Approximate values from a learned model for real and hypothetical materials (not simulated directly)

We ran ML-r²SCAN+rVV10 on a (101̄4) slab of KAcS₂ [R3̄m, #166] and found that its surface energy is 0.50 J/m².